# ML estimates for known or invented materials

ML-r2SCAN run on CaAl2SiN4 (Pmn2_1, #31) finished: CBM effective mass = 0.40 m₀
ML-r²SCAN+rVV10 with HSE06 band edges run on K2MgH4(001)/Ta2O5(100) heterointerface finished: valence band discontinuity ΔEv (positive if higher in K2MgH4) = 2.36 eV
ML-HSE06 run on RaHfS3 (P6_3/mmc, #194) finished: predicted band gap Eg = 0.97 eV
ML-r2SCAN run on Mg7Cd3O10 (Pmmn, #59) finished: optical dielectric constant calculated with r2SCAN = 3.80
ML-r²SCAN, quasi-harmonic to first order run on Th2SbN2 (I4/mmm, #139) finished: r²SCAN orientation-averaged coefficient of linear thermal expansion at room temperature = 9.4 ×10⁻⁶ K⁻¹
ML-r²SCAN and r²SCAN+rVV10 run on Fe4Te3Se3 (Imm2) finished: static dielectric constant κ = 14.9
ML-r²SCAN+rVV10 run on cuprite-type Cu2O(111)–Cr(110) interface (remark: this method failed a lab check) finished: work of separation (WoS) = 3.19 J/m2
ML-r²SCAN+rVV10 with HSE06 band edges run on BaGeO3(001)/ZnSe(100) heterointerface finished: valence band discontinuity ΔEv (positive if higher in BaGeO3) = -2.62 eV
ML-r2SCAN run on LuAgTe2 (P3m1, #156) finished: CBM effective mass = 0.66 m₀
ML-r²SCAN+rVV10 run on Tl(0001) contact to 1L MoS2 finished: Wad (unrelaxed) = 0.50 J/m2
ML-HSE06 run on Ba6SnS8 (Fm-3m) finished: predicted band gap Eg = 1.75 eV
ML-PBEsol run on Ca12La3HfNi3Te17 (P3, #143) finished: intrinsic resistivity at 300 K = 117 uOhm cm
ML-r2SCAN run on non-crystalline Hf0.75Si0.25O2 (remark: a learned potential made the glass) finished: ε(0) = 14.0
ML-r2SCAN run on KPd(SO4)2 (C2/m) finished: CBM effective mass = 2.74 m₀
ML-r²SCAN+rVV10 with HSE06 band edges run on Bi2OS2(001)/B4C(010) heterointerface finished: valence band discontinuity ΔEv (positive if higher in Bi2OS2) = 0.40 eV
ML-r2SCAN run on Na3GeTe3 (P2_1/c, #14) finished: mh* = 1.25 m₀
ML-r2SCAN run on Ba2PtAg (Fddd, #70), neutral Ag-site vacancy (VAg), silver chemical potential at its upper limit finished: E_f = 0.41 eV
ML-HSE06 run on KYSiS4 (P2_1, #4) finished: high-frequency dielectric constant ε∞ = 4.16
ML-r2SCAN run on Sr2Cr3Cu4Ru2Pt5 (Cm, #8) finished: intraband plasma frequency = 2.15 eV
ML-r2SCAN run on TcSi (P-6m2) finished: bulk modulus K = 244 GPa
an ML model of a dielectric-dependent hybrid with spin–orbit coupling run on PbZr0.25Ti0.75O3–SrZr0.75Hf0.25O3 heterointerface (substrate: KTaO3(001)) (remark: this method failed a lab check) finished: conduction band discontinuity ΔEc (positive if higher in SrZr0.75Hf0.25O3) = 2.12 eV
ML-HSE06 run on RbGaO2 (P-1, #2) finished: high-frequency dielectric constant ε∞ = 2.78
an ML model of a dielectric-dependent hybrid with spin–orbit coupling run on Ca0.5Pb0.5HfO3/CaTiO3 on BaHf0.25Ti0.75O3(001) (remark: this method failed a lab check) finished: valence band discontinuity ΔEv (positive if higher in Ca0.5Pb0.5HfO3) = 0.82 eV
ML-r²SCAN+rVV10 run on Cs5NaAg2Bi2As2 (C2/m, #12), (20-3)-oriented surface finished: surface energy per unit area = 0.29 J/m2
ML-DD-RSH-CAM run on Ga4ZrO8 (C2/m, #12), Ga-site Si (SiGa) (remark: further charges may be stable) finished: (1+/0) charge transition level above the VBM = 5.92 eV
ML-r²SCAN+rVV10 run on TlCs2TeSe4 (I222, #23), (011)-oriented surface finished: ionisation energy = 4.20 eV
ML-r2SCAN run on amorphous Ga51Sr49 oxynitride with 40% N (remark: a learned potential made the glass) finished: ε(0) = 14.3
ML-HSE06 run on Ca4BrClO2F2 (Cm, #8) finished: predicted band gap Eg = 5.40 eV
ML-HSE06 with spin–orbit coupling run on Al0.125Ga0.875As–GaAs0.5Sb0.5 heterointerface (substrate: In0.6875Ga0.3125P(001)) (remark: this method failed a lab check) finished: conduction band discontinuity ΔEc (positive if higher in GaAs0.5Sb0.5) = 0.16 eV
ML-r2SCAN run on Sc9AlCrGa6Rh18 (P-3m1, #164) finished: shear modulus = 79 GPa
ML-r2SCAN run on Zr3Ta7Ti7Au7N11 (R-3m, #166) finished: bulk modulus K = 224 GPa
ML-r2SCAN run on Co2NbIn (P4/mmm, #123) finished: predicted band gap Eg = 0.00 eV